Estimates from a network trained on simulations

Au1 P1 Sr2 (space group #11), tellurium atom occupying a phosphorus lattice site (Te_P); an ML model of the study of a defect (r²SCAN+rVV10, against HSE06's band edges) (remark: further charges may be stable); E_f(defect) at E_F = (E_V + E_C)/2 for the most favorable chemical potentials 0.69 eV
BiSc3S2 (space group Immm); ML-r²SCAN+rVV10, quasi-harmonic to first order; mean linear thermal expansion coefficient at 300 K from r2SCAN 13.5 ppm/K
Ca10 P2 S7(10-2) surface (space group #14); ML-r²SCAN; surface energy γ 0.62 J/m2
C₁₆H₁₁Cl₂CuN₃O₂ (space group #2); ML-r²SCAN+rVV10; effective mass of a hole (m*_h) 13.7 m0
As (space group #191), dilute-limit Zr incorporation; ML-r²SCAN; enthalpy of solution from the pure element -0.84 eV
As6 Mn2 Ni1 O24 Ti3 (space group #146); ML-r²SCAN+U; conduction-band effective mass 20.1 m0
Ni3 O10 Te2 Zn3 (space group #1); ML-r²SCAN, quasi-harmonic to first order; mean linear thermal expansion coefficient at 300 K from r2SCAN 7.4 ppm/K
Mo1 O4 S1(103) surface (space group #129), from the bulk band edges; ML-r²SCAN+U; ionization energy 6.02 eV
Cs1 Na2 P1(011) surface (space group #59); ML-r²SCAN+rVV10; ionization energy 2.01 eV
amorphous SiC₀.₂₈₂ (density 1.988 g/cm³); ML-r²SCAN+rVV10 (remark: a learned potential made the glass); formation energy 0.41 eV atom⁻¹
Cd16 O21 S3 Zn8 (space group #216), cadmium vacancy (V_Cd) diffusion, ion charge: 2, path: the easiest; ML-r²SCAN+rVV10 on a learned potential's paths; diffusion barrier 0.88 eV
PbSnO₃/CaZrO₃ heterojunction (substrate: LaScO₃(001)); an ML model of a dielectric-dependent hybrid+SOC (remark: this method failed a lab check); conduction band step from the first layer to the second layer 2.12 eV